README: all listed values are machine-learned estimates of what the stated method would give and should not be cited as calculations or measurements. Some random noise has been added.

System: Ru(0001) on BaSO4(100) (baryte structure) with 8.4e14 atoms/cm² of N where the two meet (remark: not checked against measurements); functional: ML-predicted r2SCAN; relaxed separation energy per unit area: 0.07 J/m².
Note that the ML-predicted HSE06 binding energy (cost of moving the two defects far apart, all species neutral) for vanadium substituting for Si adjacent to an interstitial Co atom in Si is 1.2 eV.
What does ML-predicted HSE06 give for the binding energy (drop in energy from two distant neutral defects to one neutral pair) of a complex of O at an interstitial site and a single Be atom replacing Si at nearest-neighbour separation in SiGe, ordered as zinc blende (the real alloy is random)? about 0.7 eV.
Result for a complex of the Mo interstitial and the Nb interstitial at nearest-neighbour separation in bulk 2H-WS2, ML-predicted HSE06 level, neutral binding energy (referenced to the two isolated neutral defects, positive if pairing is favoured): about 0.96 eV.
Q: What is the ML-predicted r2SCAN segregation energy (final minus initial energy as the dopant leaves the semiconductor interior for the best interface site) for a single Zn atom replacing Ge where Hf5Si3 meets Ge(001) (remark: an idealized interface)? A: about -0.88 eV.
[ML-predicted HSE06] The defect-pair binding energy (all species neutral, positive for attraction) for a single Cr interstitial immediately neighbouring one F atom in an interstitial position in SiGe, ordered as zinc blende (the real alloy is random) is 0.7 eV.
The ML-predicted HSE06 number for the attachment energy (one extra neutral interstitial joining a neutral cluster, positive if bound) of an extra Ag atom between lattice sites attached to a vacant site bordered by four Be in substitutional positions in silicon is 3.0 eV.
If ML-predicted HSE06 is used for the 1NN complex of an interstitial Cl atom with substitutional Se on the O site in wurtzite BeO, the resulting pair binding energy (energy of the isolated neutral defects minus that of the neutral pair) is 0.4 eV.
What does ML-predicted r2SCAN give for the dopant segregation energy (best interface site relative to the semiconductor interior, negative if the interface is preferred) of the Sc_i defect at an interface site in the Nb5Si3/Ge(111) stack (remark: an idealized interface)? -2.1 eV.
Turning to Li at a site normally held by Ga with substitutional Au on the Ga site as its nearest neighbour in Ga2O3 (remark: all defects neutral), the ML-predicted HSE06 pairwise binding energy amounts to about 1.5 eV.
Property: pair binding energy; system: Si at a site normally held by O and one Re atom in place of a host Ti atom side by side in SrTiO3 (remark: all defects neutral); ML-predicted HSE06 value: about 0.0 eV.
ML-predicted HSE06 puts the defect binding energy (pair and separate parts all uncharged, positive means bound) for Zn substituting for Si and a substitutional Cd atom side by side in Si at about 1.5 eV.
For a complex of the Sb-on-As substitution and interstitial Cr at nearest-neighbour separation in AlAs (F-43m), we find the ML-predicted HSE06 binding energy (drop in energy from two distant neutral defects to one neutral pair) to be 0.45 eV.
For the pair binding strength (energy by which the neutral pair lies below its separate neutral constituents) for a pair of adjacent defects in SiGe comprising vanadium on the Ge sublattice and an extra N atom between lattice sites, the ML-predicted HSE06 value is 3.2 eV.
For the binding energy (drop in energy from two distant neutral defects to one neutral pair) for the nearest-neighbour configuration of the Bi_Mo substitutional defect and S at a site normally held by Se in monolayer MoSe2, the ML-predicted HSE06 value is about 0.6 eV.
Evaluating the defect-pair binding energy (all species neutral, positive for attraction) for the 1NN complex of the Ta interstitial with the Ta-on-Si substitution in Si with ML-predicted HSE06 gives 2.1 eV.
Q: What is the ML-predicted HSE06 binding energy (cost of moving the two defects far apart, all species neutral) for one Na atom in an interstitial position adjacent to a single Ag atom replacing Ca in CaF2? A: 7.1 eV.
Property: energy of segregation (dopant at the optimal interface site minus dopant in the semiconductor); system: P occupying one Ge site where NiSi meets Ge(001) (remark: an idealized interface); ML-predicted r2SCAN value: -1.5 eV.
